A fitted model's guesses for known or invented materials

1. HgB4As4Se [R3m], v_Se: ML-DD-RSH-CAM (remark: further charges may be stable) transition level above valence band (0/-1) 1.2 eV
2. Sr2ZnPdO5 [Cmc21], interstitial H: ML-HSE06 hybrid DFT (remark: further charges may be stable) transition level above valence band (0/-1) 1.8 eV
3. YScO3 [P63cm], N_O: ML-r2SCAN with HSE06 band edges (remark: further charges may be stable) transition level above valence band (0/-1) 2.0 eV
4. BaFe2GeSe6 [P4/mbm], v_Ba: ML-HSE06 hybrid DFT (remark: further charges may be stable) transition level above valence band (0/-1) 0.4 eV